{"compound": "NaTlUBr6", "space_group": "P-31c", "method": "ML-r²SCAN+U+rVV10", "electron effective mass m* [m_e]": 27}
{"compound": "ReSe2IIn", "space_group": "P-1", "method": "ML-r²SCAN+rVV10", "electron effective mass m* [m_e]": 1.0}
{"compound": "CaSr₃P₂N₆", "space_group": "Fddd, no. 70", "method": "ML-r2SCAN", "electron effective mass m* [m_e]": 0.6}
{"compound": "IrBaCl₆", "space_group": "R3̄, no. 148", "method": "ML-r2SCAN", "electron effective mass m* [m_e]": 9}
{"compound": "V₆Ni₁₁O₂₆", "space_group": "P1̄, no. 2", "method": "ML-r2SCAN", "electron effective mass m* [m_e]": 14}
{"compound": "LaCsSi₂O₆", "space_group": "C2/c, no. 15", "method": "ML-r2SCAN", "electron effective mass m* [m_e]": 0.6}
{"compound": "V₁₆CoMg₃O₃₆", "space_group": "I4, no. 79", "method": "ML-r²SCAN+U", "electron effective mass m* [m_e]": 13}
{"compound": "CaCsAs", "space_group": "P4/nmm, no. 129", "method": "ML-r²SCAN+rVV10", "electron effective mass m* [m_e]": 0.3}
{"compound": "Zr₂AsON", "space_group": "P3m1, no. 156", "method": "ML-r2SCAN", "electron effective mass m* [m_e]": 0.6}
{"compound": "AlMgF₅", "space_group": "Immm, no. 71", "method": "ML-r2SCAN", "electron effective mass m* [m_e]": 0.6}
{"compound": "ScY₅C₆N₁₄", "space_group": "C2/c, no. 15", "method": "ML-r2SCAN", "electron effective mass m* [m_e]": 1.8}
{"compound": "AlMgKH₆", "space_group": "Imma, no. 74", "method": "ML-r2SCAN", "electron effective mass m* [m_e]": 0.5}
{"compound": "K8Rb14Na2As7P", "space_group": "Pmm2", "method": "ML-r²SCAN+rVV10", "electron effective mass m* [m_e]": 0.21}
{"compound": "CuC₂OH₂I", "space_group": "P1̄, no. 2", "method": "ML-r²SCAN+rVV10", "electron effective mass m* [m_e]": 3}
{"compound": "Mo₄ScNa₅O₁₆", "space_group": "Pm3̄m, no. 221", "method": "ML-r2SCAN", "electron effective mass m* [m_e]": 1.8}
{"compound": "TiEuRb₇F₂₇", "space_group": "P1̄, no. 2", "method": "ML-r2SCAN", "electron effective mass m* [m_e]": 27}
{"compound": "ClO₃Br", "space_group": "P2₁2₁2₁, no. 19", "method": "ML-r²SCAN+rVV10", "electron effective mass m* [m_e]": 2.7}
{"compound": "Li3In2RhO6", "space_group": "C2/m", "method": "ML-r2SCAN", "electron effective mass m* [m_e]": 0.7}
{"compound": "MgFrF₃", "space_group": "P6₃/mmc, no. 194", "method": "ML-r²SCAN+rVV10", "electron effective mass m* [m_e]": 0.4}
{"compound": "GaCdRbBr₆", "space_group": "P312, no. 149", "method": "ML-r²SCAN+rVV10", "electron effective mass m* [m_e]": 0.7}
{"compound": "Cs3CuCl5", "space_group": "I422", "method": "ML-r²SCAN+U+rVV10", "electron effective mass m* [m_e]": 23}
{"compound": "RhAgS₂", "space_group": "P6₃/mmc, no. 194", "method": "ML-r2SCAN", "electron effective mass m* [m_e]": 0.3}
{"compound": "NiOF₃", "space_group": "C2/c, no. 15", "method": "ML-r²SCAN+U+rVV10", "electron effective mass m* [m_e]": 16}
{"compound": "Cs₂H₄TeO₆", "space_group": "I4̄2m, no. 121", "method": "ML-r²SCAN+rVV10", "electron effective mass m* [m_e]": 0.6}
{"compound": "ZrCaF₆", "space_group": "Fm3̄m, no. 225", "method": "ML-r2SCAN", "electron effective mass m* [m_e]": 6}
{"compound": "ScZnSe5O", "space_group": "P63mc", "method": "ML-r²SCAN+rVV10", "electron effective mass m* [m_e]": 0.9}
{"compound": "Nd4O4Se3", "space_group": "Amm2", "method": "ML-r2SCAN", "electron effective mass m* [m_e]": 0.25}
{"compound": "AuBiSc₂O₆", "space_group": "P1̄, no. 2", "method": "ML-r2SCAN", "electron effective mass m* [m_e]": 1.3}
{"compound": "AlGa₃Se₆", "space_group": "P2/m, no. 10", "system": "carriers: electrons", "method": "ML-HSE06 with spin-orbit coupling where it matters, over all directions", "electron effective mass m* [m_e]": 0.3}
{"compound": "CrLi₅Br₂Cl₆", "space_group": "Cmmm, no. 65", "method": "ML-r²SCAN+U", "electron effective mass m* [m_e]": 7}
{"compound": "C₁₅H₁₂N₂O₂S", "space_group": "P2₁, no. 4", "method": "ML-r²SCAN+rVV10", "electron effective mass m* [m_e]": 7}
{"compound": "AlKRb₂F₆", "space_group": "Pmm2, no. 25", "method": "ML-r2SCAN", "electron effective mass m* [m_e]": 0.5}